Estimated by a model fitted to DFT

F-43m ZnS(111)A on Fm-3m BaF2(111) by ML-r²SCAN+rVV10 -> ideal work of separation (W_sep) 0.54 J/m²
tetragonal WB(001)/B2 TiTc(100) interface by ML-r²SCAN+rVV10 -> ideal work of separation (W_sep) 6.21 J/m²